Surrogate-model predictions

Crystal & Functional & Remark & Work of separation [J m-2] \\
\hline
orthorhombic CaAg (111)/rhombohedral CuRhO2 (10-11) & estimated r2SCAN+rVV10 & this method failed a lab check: work of separation & 3.13 \\
hexagonal Ru (10-10)/monoclinic Co2Al9 (101) & estimated r2SCAN+rVV10 & - & 4.42 \\
cubic Sc3InN (110)/hexagonal NbB2 (10-11) & estimated r2SCAN+rVV10 & - & 2.6 \\
orthorhombic Ag3PS4 (100)/zircon-type TbAsO4 (100) & estimated r2SCAN+rVV10 & - & 0.63 \\
Pnma TiSi(001) on R-3m GeSb2Te4(0001) & estimated r2SCAN+rVV10 & this method failed a lab check: work of separation & 0.89 \\
cubic CoSi (111)/hexagonal Ti2AlC (0001) & estimated r2SCAN+rVV10 & - & 5.07 \\
tetragonal ZnF2 (100)/cubic CdTe (111)A & estimated r2SCAN+rVV10 & - & 0.45 \\
tetragonal CuAl2 (211)/tetragonal InGaSb2 (100) [zincblende (110)] & estimated r2SCAN+rVV10 & this method failed a lab check: work of separation & 1.12 \\
hexagonal Co (10-10)/cubic V3Ge (100) & estimated r2SCAN+rVV10 & - & 4.08 \\
rhombohedral MoB2 (10-14)/L12 ThRh3 (111) & estimated r2SCAN+rVV10 & - & 3.83 \\
cubic YMg (100)/hcp Os (0001) & estimated r2SCAN+rVV10 & - & 3.6 \\
orthorhombic Cr3C2 (001)/tetragonal CuAlS2 (101) & estimated r2SCAN+rVV10 & this method failed a lab check: work of separation & 2.09 \\
F-43m InP(100) on I-42m Cu2CdSiTe4(001) & estimated r2SCAN+rVV10 & - & 1.09 \\
tetragonal NbTe4 (110)/hexagonal Zn (0001) & estimated r2SCAN+rVV10 & - & 0.46 \\
orthorhombic VB (010)/oP10-CrB4 (100) & estimated r2SCAN+rVV10 & - & 6.13 \\
cubic FeSi (110)/tetragonal Ba2ZnN2 (110) & estimated r2SCAN+rVV10 & - & 1.92 \\